Approximate values: calculated results with some random noise added.

With exchange and correlation described by approximate HSE06 + SOC, the electron barrier from Al0.6875Ga0.3125P into GaAs0.25P0.75 for Al0.6875Ga0.3125P/GaAs0.25P0.75 on GaP(001) is about 0.36 eV.
[approximate dielectric-dependent hybrid + SOC] The electron barrier from BaSnO3 into LaSc0.5In0.5O3 for a BaSnO3/LaSc0.5In0.5O3 heterostructure, pseudomorphic on LaSc0.5In0.5O3(001) (remark: this method failed a lab check: barrier for electrons) is about 3.67 eV.
This section concerns an Al0.5Ga0.5As0.5625Sb0.4375/In0.75Al0.25P heterostructure, pseudomorphic on In0.75Al0.25P(110), whose electron barrier from Al0.5Ga0.5As0.5625Sb0.4375 into In0.75Al0.25P in approximate HSE06 + SOC is about -0.3 eV.
Applied to β-Ga2O3/β-Al1.25In0.25Ga0.5O3 on β-Ga2O3(−201), approximate dielectric-dependent hybrid + SOC gives the electron barrier from β-Ga2O3 into β-Al1.25In0.25Ga0.5O3 as about 0.6 eV.
This section concerns a CdTe/Hg0.6875Cd0.3125Te heterostructure, pseudomorphic on CdTe(001), whose electron barrier from CdTe into Hg0.6875Cd0.3125Te in approximate HSE06 + SOC is -0.9 eV.
If you need the electron barrier from K0.5Ag0.5NbO3 into Ca0.5Pb0.5ZrO3 for a K0.5Ag0.5NbO3/Ca0.5Pb0.5ZrO3 heterostructure, pseudomorphic on K0.5Ag0.5NbO3(001) (remark: this method failed a lab check: barrier for electrons), approximate dielectric-dependent hybrid + SOC gives 2.24 eV.
Note on an In0.625Al0.375As0.5P0.5/In0.75Ga0.25P heterostructure, pseudomorphic on InP(001): electron barrier from In0.625Al0.375As0.5P0.5 into In0.75Ga0.25P with approximate HSE06 + SOC is -0.2 eV.
We report the approximate HSE06 + SOC electron barrier from AlAs into GaAs0.6875P0.3125 for an AlAs/GaAs0.6875P0.3125 heterostructure, pseudomorphic on GaAs(001) as about 0.0 eV.
When an In0.3125Ga0.6875As/GaAs heterostructure, pseudomorphic on GaAs(001) is treated with approximate HSE06 + SOC, the electron barrier from In0.3125Ga0.6875As into GaAs is 0.05 eV.
The approximate HSE06 + SOC data give the electron barrier from Al0.9375Ga0.0625As into GaAs for an Al0.9375Ga0.0625As/GaAs heterostructure, pseudomorphic on GaAs(001) as -0.08 eV.
With the approximate HSE06 + SOC functional, the electron barrier from Al0.75Ga0.25P0.6875Sb0.3125 into AlP0.8125Sb0.1875 for an Al0.75Ga0.25P0.6875Sb0.3125/AlP0.8125Sb0.1875 heterostructure, pseudomorphic on GaAs(001) works out to -0.2 eV.
Going by approximate HSE06 + SOC, the electron barrier from In0.625Ga0.375As into In0.9375Al0.0625P for an In0.625Ga0.375As/In0.9375Al0.0625P heterostructure, pseudomorphic on InP(001) should be about 0.52 eV.
Q: What is the approximate HSE06 + SOC electron barrier from Si into Si0.3125Ge0.6875 for a Si/Si0.3125Ge0.6875 heterostructure, pseudomorphic on Si0.84375Ge0.15625(001)? A: 0.2 eV.
The short answer is that the approximate HSE06 + SOC electron barrier from Al0.125Ga0.875Sb into Al0.375Ga0.625Sb for Al0.125Ga0.875Sb/Al0.375Ga0.625Sb on GaSb(001) is about 0.07 eV.
The predicted electron barrier from GaAs0.9375P0.0625 into Al0.1875Ga0.8125As for a GaAs0.9375P0.0625/Al0.1875Ga0.8125As heterostructure, pseudomorphic on GaAs(001), using approximate HSE06 + SOC, is about 0.04 eV.
For a system consisting of an Al0.4375Ga0.5625Sb/In0.75Al0.25As0.6875Sb0.3125 heterostructure, pseudomorphic on GaSb(001), the approximate HSE06 + SOC electron barrier from Al0.4375Ga0.5625Sb into In0.75Al0.25As0.6875Sb0.3125 is about -0.73 eV.
The short answer is that the approximate HSE06 + SOC electron barrier from MgS0.8125Te0.1875 into Cd0.25Mg0.75S for a MgS0.8125Te0.1875/Cd0.25Mg0.75S heterostructure, pseudomorphic on Hg0.1875Zn0.8125Se(001) is about -0.72 eV.
Q: What is the approximate HSE06 + SOC electron barrier from Al0.1875Ga0.8125Sb into In0.0625Ga0.9375Sb for an Al0.1875Ga0.8125Sb/In0.0625Ga0.9375Sb heterostructure, pseudomorphic on InAs(001)? A: about -0.2 eV.
